Machine-learning estimates, not calculations

When Nb hopping between interstitial positions in GaN (space group P63mc) (wurtzite, +3 charge state) is calculated with ML-DFT-r2SCAN, the migration barrier is 1.71 eV.

We ran ML-predicted DFT-HSE06 on Mg_Zr-S_O in m-ZrO2 and found that its E_bind (isolated defects minus complex) for Mg_Zr^-2 + S_O^+2 ⇌ (Mg_Zr-S_O)^0 is 1.92 eV.

We ran estimated DFT-HSE06 on Ga migration by the interstitial mechanism in MoS2 (space group P63/mmc) (bulk 2H, charge -1) and found that its migration barrier is 1.18 eV.

We ran ML-estimated DFT-HSE06 on Ca_Sn-Sb_Sn in cassiterite (SnO2) and found that its E_bind (isolated defects minus complex) for neutral defects is 2.69 eV.

When P_Hf-Sr_Hf in ordered Hf0.5Zr0.5O2 (space group Pc) (an ordered alloy) is calculated with ML-estimated DFT-HSE06 (remark: shallow levels aren't counted), the (+1/-1) CTL above the VBM is 1.31 eV.

When interstitial C neighboring interstitial vanadium in 4H-SiC is calculated with ML-DFT-HSE06, the E_bind (isolated defects minus complex) for neutral defects is 3.31 eV.

We ran surrogate DFT-HSE06 on Mg_Al-N_i in wurtzite AlN (space group P63mc) (remark: shallow levels aren't counted) and found that its (-1/-2) CTL above the VBM is 3.46 eV.

We ran surrogate DFT-HSE06 on Li_Mg-Zr_Mg in rock salt MgO (remark: shallow levels aren't counted) and found that its (+1/0) CTL above the VBM is 5.17 eV.

When Ti hopping between interstitial positions in BeO (space group P63mc) (wurtzite, +2 charge state) is calculated with surrogate DFT-r2SCAN, the migration barrier is 1.25 eV.

When Nb_Ge-Li_i in tetragonal GeO2 is calculated with ML-predicted DFT-HSE06, the E_bind (isolated defects minus complex) for E_F = E_v + E_g/2 is -0.27 eV.

When Cl_P-S_P in cubic InP (space group F-43m) is calculated with ML-estimated DFT-HSE06 (remark: shallow levels aren't counted), the (+3/+1) CTL below the CBM is 0.56 eV.

When Mn_Ga-H_i in zinc blende GaAs (space group F-43m) is calculated with ML-estimated DFT-HSE06, the E_bind (isolated defects minus complex) for Mn_Ga^-1 + H_i^+1 ⇌ (Mn_Ga-H_i)^0 is 0.83 eV.